Crystal & Space group & Theory & Maximum longitudinal piezoelectric voltage coefficient g_33* [mV m/N] \\
\hline
Na2Li2BeHgO4 & R3 & ML-r2SCAN+U and PBEsol+U & 79 \\
NaScCr2Se8 & R3 & ML-r2SCAN & 51 \\
WMgSrBaO6 & F-43m & ML-r2SCAN & 10 \\
AlCu3GeS5 & Cc & ML-r2SCAN & 14 \\
LaKGeS4 & P21 & ML-r2SCAN+rVV10 and r2SCAN & 129 \\
Ba3CrO6 & Cmc21 & ML-r2SCAN & 14 \\
CrCa3O6 & Cmc21 & ML-r2SCAN & 10 \\
ZrGeTe3S & P1 & ML-r2SCAN+rVV10 and r2SCAN & 98 \\
Cr2GaAgO8 & I-4m2 & ML-r2SCAN & 42 \\
Zn2GeSiN4 & I-4 & ML-r2SCAN & 16 \\
Ag2B2TeS3 & C2 & ML-r2SCAN & 70 \\
BaLiB3S6 & Cc & ML-r2SCAN & 77 \\
BaSiAg2B2S6 & I222 & ML-r2SCAN & 34 \\
Ca2K2Si3O9 & Pc & ML-r2SCAN & 77 \\
SrSe3 & P-421m & ML-r2SCAN+rVV10 and r2SCAN & 37 \\
Lu3PO7 & C2221 & ML-r2SCAN & 13 \\
ScO2H & R3m & ML-r2SCAN+U+rVV10 and HSE06 & 154 \\
LiBe4SbS7 & P63mc & ML-r2SCAN & 23 \\
ZnLu2Ba5SeO11 & Cmc21 & ML-r2SCAN & 39 \\
BeMgSi2As4 & I-4 & ML-r2SCAN & 7 \\
Ni2FeGa6S12 & C2 & ML-r2SCAN and HSE06 & 30 \\
Ga2ZnSeS3 & P1 & ML-r2SCAN & 23 \\
Ba3GeW2O9 & C2 & ML-r2SCAN+U and PBEsol+U & 18 \\
NaPdBF6 & P1 & ML-r2SCAN & 258 \\